Learned estimates of DFT results for materials that may not exist (not simulated directly).

Within ML-r2SCAN meta-GGA, Au2CaO8Sr4 in I4/mmm, #139 is found to have a position of the strongest infrared absorption band of 503 1/cm.

Within ML-r2SCAN meta-GGA, BaZn3O4 in P21 is found to have a position of the strongest infrared absorption band of 363 1/cm.

I6K4Pu in P4/mnc, #128 was studied in ML-r2SCAN+rVV10 and r2SCAN, where its position of the strongest infrared absorption band equals 101 1/cm.

Within ML-r2SCAN meta-GGA, O6Rh3Sc in Ia-3, #206 is found to have a position of the strongest infrared absorption band of 550 1/cm.